Rough figures, taken from calculations and perturbed at random.

For Al on the Si site complexed with As on the Si site in α-quartz SiO2 (P3221, No. 154), the approximate HSE06 hybrid DFT binding energy of the complex (Fermi level in the middle of the gap, energy cost of separating the pair) is 1.20 eV.
When Be on the Al site complexed with Te on the As site in B3 AlAs is treated with approximate HSE06 hybrid DFT, the binding energy of the complex (neutral pair from neutral constituents, energy cost of separating the pair) is about 2.4 eV.
In approximate r2SCAN meta-GGA, the relative energy of the most stable configuration found at 4.8 Å separation (q = +3, closest pair set to zero) associated with Zr on the Sc site complexed with a vacant O site in cubic Sc2O3 is about -0.2 eV.
The predicted interfacial work of separation for I4/mmm Ca4P2O(001) on Pna21 BeSiN2(100), using approximate r2SCAN+rVV10, is about 2.03 J/m2.
In the case of Ta_i migration in tetragonal SnO2 (P42/mnm, No. 136, rutile, 5+ charge state) (remark: r2SCAN's barrier changed by -0.42 eV from the smaller supercell to the larger, so it may not be converged in the cell's size; The lowest form's or the saddle's largest moves, in the smaller cell and then in HSE06, add up to over 0.8 Å, so HSE06's value is less sure), the upper bound on the migration barrier in the (0 0 1) plane from approximate r2SCAN meta-GGA is 1.31 eV.
